ML-DFT-HSE06 gives Zn(NO3)2 (Pa-3, #205) an electronic part of the relative permittivity (ε_el) of 2.55.
ML-RPBE predicts that the Cu3Zn5CoO9 (1-10) surface (P-1, #2) has a DFT (RPBE) adsorption energy for N* of 2.37 eV.
ML-r2SCAN+rVV10 predicts that C5Li4BrNO3 (P-1, #2) has an electron band mass of 5.1 mₑ.
ML-r2SCAN+rVV10 gives Cmcm Pd3S(110) on Fm-3m K2O(110) (remark: this method failed a lab check) an interface separation energy of 1.37 J/m2.